Surrogate-model predictions

* β-Ga2O3, N at an interstitial site with one Ga atom in an interstitial position as its nearest neighbour: ML-predicted HSE06 (remark: shallow levels aren't counted) position of the +2/0 level above the VBM 4.09 eV